All results below come from a machine-learned surrogate that estimates what the named method would give; none is a calculation or measurement. Some random noise has been added.

This section concerns Ag(001) in contact with ζ-Fe2N-type Mo2C(111) across an interface containing S at 8.2 atoms per nm² (remark: not checked against measurements), whose relaxed work of adhesion in surrogate r2SCAN is 0.95 J/m².
The neutral binding energy (referenced to the two isolated neutral defects, positive if pairing is favoured) obtained with surrogate HSE06 for Sb occupying one P site and a single Te atom replacing P on neighbouring sites in InP is 0.5 eV.
In the surrogate r2SCAN description of an interstitial Zr atom in the interfacial region of Rh/Si(111) (remark: an idealized interface), the bulk-to-interface transfer energy (dopant energy at the best interface site minus that in the semiconductor) is -3.3 eV.
For a single F atom replacing Ge next to Na at an interstitial site in Ge, the pair binding energy (neutral charge states, negative if unbound) expected from surrogate HSE06 is 1.74 eV.
Density functional theory with surrogate r2SCAN puts the best-site segregation energy for interstitial B at the plane of contact between Y2In (relaxed from COD 1539401) and Si(001) (remark: an idealized interface) at -3.3 eV.
The surrogate HSE06 result for the defect-pair binding energy of vanadium on a host lattice site immediately neighbouring Mo on a host lattice site in germanium (remark: all defects neutral) is about 2.2 eV.
In this work, the pair binding energy (energy of the isolated neutral defects minus that of the neutral pair) for an extra W atom between lattice sites immediately neighbouring the Sc-on-C substitution in diamond at the surrogate HSE06 level is 7.0 eV.
Method: surrogate HSE06; property: neutral binding energy (referenced to the two isolated neutral defects, positive if pairing is favoured); structure: O at a site normally held by Se and B occupying one Mo site on neighbouring sites in monolayer MoSe2; value: about 0.5 eV.
The association energy (energy released on pairing, with all species neutral) that surrogate HSE06 assigns to a complex of the Hf-on-Ti substitution and one Cu atom in place of a host Ti atom at nearest-neighbour separation in rutile TiO2 is about 0.1 eV.
If surrogate HSE06 is used for a complex of B substituting for Si and Na on the Si sublattice at nearest-neighbour separation in SiGe (F-43m), the resulting defect binding energy (pair and separate parts all uncharged, positive means bound) is 0.7 eV.
In the case of a defect pair in monoclinic ZrO2 with an extra B atom between lattice sites next to Y at a site normally held by Zr, the neutral binding energy (referenced to the two isolated neutral defects, positive if pairing is favoured) from surrogate HSE06 is about 5.0 eV.
For the nearest-neighbour configuration of one Re atom in place of a host Si atom and the Sn_Si substitutional defect in Si, the surrogate HSE06 defect binding energy (pair and separate parts all uncharged, positive means bound) is 0.10 eV.
The surrogate r2SCAN prediction for the separation energy per unit area (after relaxation, impurity kept on the side that minimizes the energy) of a layer of Ir(111) on a substrate of OsB2(210) (ruthenium diboride structure) with 12.6 B atoms per square nanometre sandwiched between them (remark: not checked against measurements) is about 2.89 J/m2.
Result for an interface holding 1/4 ML of Cl between Ce(111) and TiSi2(111) (C54 structure) (remark: this method has passed no lab check, and failed one on pairs that react), surrogate r2SCAN+rVV10 level, impurity-modified work of separation: about 2.3 J/m².
The surrogate r2SCAN prediction for the segregation energy (energy change on moving the dopant from inside the semiconductor to its most stable interface site) of S at an interstitial site at the boundary between Ge(111) and a film of NiSi2 (fluorite type) (remark: an idealized interface) is -0.45 eV.
Property: pair dissociation energy (energy needed to split the neutral pair into isolated neutral defects); system: As substituting for Ga in the first coordination shell of one Sb atom in place of a host N atom in GaN; surrogate HSE06 value: about 0.92 eV.
With surrogate r2SCAN, the impurity-modified work of separation for the Pt(001)/Hf-ended orthorhombic perovskite-type SrHfO3(010) boundary decorated with Cr at 3.0 atoms per nm² (remark: not checked against measurements) is 1.92 J/m².
The surrogate HSE06 defect-defect binding energy for an extra C atom between lattice sites with the Zn_Si substitutional defect as its nearest neighbour in silicon (remark: all defects neutral) is 1.91 eV.
